Approximate values: calculated results with some random noise added.

Density functional theory with approximate r²SCAN puts the partitioning energy (bulk In₀.₅Al₀.₅As minus bulk InP) for the O-for-As or O-for-P substitution at the heterointerface of In₀.₅Al₀.₅As on (001)-oriented InP (areal density 1.43 × 10¹⁴ cm⁻²) at -0.80 eV.
Evaluating the segregation energy per defect for the 4-fold supercell of a Σ3(111) cobalt boundary whose tight-site atom is replaced by N with approximate r2SCAN (VASP, cutoff ev: 450, mesh ang: 32) gives about 0.46 eV.
Density functional theory with approximate HSE06 + spin-orbit coupling puts the barrier height for electrons going from Si to Si₀.₈₄₃₇₅Ge₀.₁₅₆₂₅ for the silicon/SiGe (Ge fraction 0.15625) heterojunction grown on Si(110) at about 0.0 eV.
For the binding energy Eb for neutral defects (> 0 is attractive) of Ga on Ge's site next to a vacancy of Ge in diamond-cubic Ge (Fd-3m), approximate HSE06 yields 0.87 eV.
Checked the approximate PBE0 (0/-2) CTL above the VBM for the Si-Si pair (Si_Hf–Si_Hf) in zircon-type HfSiO₄ and got 4.65 eV.
The entry for an Al vacancy defect in AlN (remark: v_Al can rearrange into a lower defect) records the approximate PBE0 (-1/-2) CTL above the VBM as 2.65 eV.
